Output of a DFT surrogate for possibly hypothetical materials (not calculations)

Compound, Symmetry, Method, Remark, "κ_L,min [W/mK]"
KMnPO4, P-1, ML-r2SCAN+U, -, 0.87
Ta4NbAl8Si3, Pmmm, ML-r2SCAN, "probably metallic, and in good metals electrons carry most of the heat", 1.24
CaAu4Sb, F-43m, ML-r2SCAN, "probably metallic, and in good metals electrons carry most of the heat", 0.428
LaTiIn2Te3, F-43m, ML-r2SCAN, -, 0.361
Ag3AlGe2, Pmma, ML-r2SCAN, "probably metallic, and in good metals electrons carry most of the heat", 0.622
Hg3Sb2, P-3m1, ML-r2SCAN+rVV10, "probably metallic, and in good metals electrons carry most of the heat", 0.259
TiIr2PN, Cmcm, ML-r2SCAN, "probably metallic, and in good metals electrons carry most of the heat", 1.10
Hf3Zn5, Cmmm, ML-r2SCAN, "probably metallic, and in good metals electrons carry most of the heat", 0.702
Mn4Ge3P, Pm, ML-r2SCAN, "probably metallic, and in good metals electrons carry most of the heat", 1.02
LaYGa, Pnma, ML-r2SCAN, "probably metallic, and in good metals electrons carry most of the heat", 0.445
Ti2Ga2Au, P4/m, ML-r2SCAN, "probably metallic, and in good metals electrons carry most of the heat", 0.96
Th3PdBi5, P63/mcm, ML-r2SCAN+rVV10, "probably metallic, and in good metals electrons carry most of the heat", 0.371
NaSc6AgSe10, P-1, ML-r2SCAN, -, 0.620
Mg3ScTi2N6, C2/m, ML-r2SCAN, "probably metallic, and in good metals electrons carry most of the heat", 2.52
Sc6NiPd5, Immm, ML-r2SCAN, "probably metallic, and in good metals electrons carry most of the heat", 0.824
Hf4Ir5Zn, P4/mmm, ML-r2SCAN, "probably metallic, and in good metals electrons carry most of the heat", 0.710
KMoF7, P63/m, ML-r2SCAN, -, 0.592
YGa6Sn6, P6/mmm, ML-r2SCAN, "probably metallic, and in good metals electrons carry most of the heat", 0.434
Nb2IrB2, Immm, ML-r2SCAN, "probably metallic, and in good metals electrons carry most of the heat", 1.52
Ti5AgCo4, Pmma, ML-r2SCAN, "probably metallic, and in good metals electrons carry most of the heat", 1.15
Ba8Sn4Bi5, P-1, ML-r2SCAN+rVV10, "probably metallic, and in good metals electrons carry most of the heat", 0.288
V3Pd2Pt3, Immm, ML-r2SCAN, "probably metallic, and in good metals electrons carry most of the heat", 0.94
Ag2ZrZn4, Cmmm, ML-r2SCAN, "probably metallic, and in good metals electrons carry most of the heat", 0.705
Sc3Ta2Zn17Cu2, P2/c, ML-r2SCAN, "probably metallic, and in good metals electrons carry most of the heat", 0.90